Neither calculated nor measured, every value below is a machine-learned model's estimate of what the named method would find. Some random noise has been added.

The short answer is that the ML-estimated r2SCAN+rVV10 relaxed interfacial work of separation for the Au(001)/MnP-type NiGe(011) junction incorporating an amount of N equivalent to 1/4 ML (remark: this method has passed no lab check, and failed one on pairs that react) is about 1.8 J/m².
Within the ML-estimated r2SCAN approximation, the relaxed separation work (lower of the values for leaving the impurity on the film or on the substrate) for the Al3Sc(111)/delafossite-type PtCoO2(01-12) junction incorporating 9.1e14 atoms/cm² of N (remark: not checked against measurements) takes the value 2.64 J/m2.
The ML-estimated r2SCAN+rVV10 value of the relaxed separation energy per unit area for a layer of Fe(110) on a substrate of Pt-ended delafossite-type PtCoO2(0001) with C at a coverage of 0.17 ML sandwiched between them (remark: this method has passed no lab check, and failed one on pairs that react) is 5.5 J/m2.
With exchange and correlation described by ML-estimated r2SCAN+rVV10, the impurity-modified work of separation for Au(001) deposited over Cr impurities at 1.2e15 cm⁻² on NaCl(001) (rock salt structure) (remark: this method failed a lab check: a work of adhesion's change between two substrates) is 0.7 J/m2.
This section concerns the Nb(110)/rock salt-type MgO(001) interface with 7.1 Cl atoms per square nanometre (remark: not checked against measurements), whose relaxed work of separation (cost per unit area of detaching the film, with the impurity on the more favourable face) in ML-estimated r2SCAN is 0.27 J/m2.
Q: What is the ML-estimated r2SCAN work of separation for the Y(0001)/HfC(001) (rock salt structure) junction incorporating 2.8 atoms of O per square nanometre (remark: not checked against measurements)? A: about 2.1 J/m².
